formula & symmetry & theory & product of electrical resistivity ρ and carrier mean free path λ [×10⁻¹⁶ Ω m²] \\
\hline
LaPt3In & I4mm & ML-DFT (r2SCAN) & 26.4 \\
trigonal Ba2Pt12Ga7 & No. 147 & ML-DFT (r2SCAN) & 23.4 \\